ML estimates (not calculations):

Formula & Space group & Functional & Result \\
\hline
LiCuF$_6$ & P$\bar{1}$ & ML-r2SCAN+rVV10 shifted to the HSE06 gap & n(589 nm) 2.26 \\
Cr$_4$SeS$_5$ & Iba2 & ML-DFT-r2SCAN & hydrostatic pressure coefficient of the energy gap -4 meV/GPa \\
CaMg$_3$Cu & Cmmm & ML-DFT-r2SCAN & imaginary dielectric function ε$_2$ (interband only) at 1.5 eV 20.0 \\
Fr$_2$PdBr$_4$ & P4/mmm & ML-r2SCAN+rVV10 shifted to the HSE06 gap & estimated optical absorption onset relative to E$_g$ 1.053 eV \\